Estimated by a model fitted to DFT

Pt(001) on In2O3(11−20) (corundum structure) by ML-r²SCAN+rVV10 (remark: this method failed a lab check: a work of adhesion's change between two substrates) => work of separation 1.72 J/m²
MAX-phase V2GaC (0001)/hexagonal Sr (10-11) stack by ML-r²SCAN+rVV10 => work of separation 2.03 J/m²
P-3m1 SiTe2(0001) on Pm-3m LaCd(111) by ML-r²SCAN+rVV10 => work of separation 1.96 J/m²
P-4m2 InGaSb2(100) [zincblende (110)] on Fd-3m La2Zr2O7(110) by ML-r²SCAN+rVV10 => work of separation 0.48 J/m²
R-3m KTbS2(10-14) on F-43m ZnTe(110) by ML-r²SCAN+rVV10 => work of separation 0.38 J/m²
rhombohedral SrSn2As2 (0001)/hexagonal InGaO3 (0001) stack by ML-r²SCAN+rVV10 (remark: this method failed a lab check: work of separation) => work of separation 0.48 J/m²
C15 PrMg2 (100)/rhombohedral Ti8C5 (01-12) stack by ML-r²SCAN+rVV10 => work of separation 2.29 J/m²
cubic Ir (100)/cubic TiW (111) [bcc (111)] stack by ML-r²SCAN+rVV10 => work of separation 6.47 J/m²
cubic CdS (110)/tetragonal MgH2 (110) stack by ML-r²SCAN+rVV10 => work of separation 0.48 J/m²
hexagonal YB2 (10-11)/bcc V (100) stack by ML-r²SCAN+rVV10 => work of separation 3.8 J/m²
bcc Nb (110)/β-W (110) stack by ML-r²SCAN+rVV10 => work of separation 4.96 J/m²
hexagonal Ti (0001)/hexagonal HfB2 (10-11) stack by ML-r²SCAN+rVV10 => work of separation 4.76 J/m²
R3m ZrCl2(0001) on R-3c InF3(0001) by ML-r²SCAN+rVV10 => work of separation 0.34 J/m²
CsCl-type NdCd (110)/hexagonal Zn (0001) stack by ML-r²SCAN+rVV10 => work of separation 1.74 J/m²
cubic MgAu (110)/tetragonal CuAlSe2 (101) stack by ML-r²SCAN+rVV10 (remark: this method failed a lab check: work of separation) => work of separation 0.89 J/m²
trigonal Ta2C (10-10)/fcc Au (110) stack by ML-r²SCAN+rVV10 => work of separation 4.41 J/m²
rhombohedral Bi (01-12)/rutile IrO2 (101) stack by ML-r²SCAN+rVV10 => work of separation 1.54 J/m²
tetragonal NbTe4 (110)/tetragonal NbP (103) stack by ML-r²SCAN+rVV10 => work of separation 0.72 J/m²
Au(111) on CaTiO3(001) (orthorhombic perovskite structure) by ML-r²SCAN+rVV10 (remark: this method failed a lab check: a work of adhesion's change between two substrates) => work of separation 0.71 J/m²
trigonal Ti3O (0001)/cubic TbHg (111) stack by ML-r²SCAN+rVV10 => work of separation 3.21 J/m²
cubic Co2MnGa (100)/tetragonal AgAlSe2 (101) stack by ML-r²SCAN+rVV10 (remark: this method failed a lab check: work of separation) => work of separation 1.94 J/m²
hexagonal SrAg5 (10-10)/orthorhombic AlTaO4 (001) stack by ML-r²SCAN+rVV10 (remark: this method failed a lab check: work of separation) => work of separation 1.35 J/m²
P63/mmc Nd(0001) on Pm-3m NbIr3(111) by ML-r²SCAN+rVV10 => work of separation 3.78 J/m²
R-3m Ba3V2O8(0001) on P63/mmc AgCoO2(0001) by ML-r²SCAN+rVV10 => work of separation 1.27 J/m²
hexagonal ZrNi3 (0001)/fcc Rh (100) stack by ML-r²SCAN+rVV10 => work of separation 4.92 J/m²
cubic ZrB12 (100)/hexagonal Ta2GaC (0001) stack by ML-r²SCAN+rVV10 => work of separation 4.9 J/m²
hexagonal SrAg5 (10-10)/Td-WTe2 (001) stack by ML-r²SCAN+rVV10 => work of separation 1.04 J/m²
C2/m NbAs2(001) on Pna21 ZnSiN2(010) by ML-r²SCAN+rVV10 (remark: this method failed a lab check: work of separation) => work of separation 1.98 J/m²
trigonal Sm2O2S (0001)/ε-GaSe (0001) stack by ML-r²SCAN+rVV10 => work of separation 0.43 J/m²
Fm-3m InTe(100) on P21/m Ta2Se3(10-1) by ML-r²SCAN+rVV10 => work of separation 0.47 J/m²
orthorhombic Co2Si (100)/monoclinic TaS3 (10-1) stack by ML-r²SCAN+rVV10 => work of separation 2.04 J/m²
hexagonal Mg (0001)/monoclinic MoO2 (100) stack by ML-r²SCAN+rVV10 => work of separation 1.88 J/m²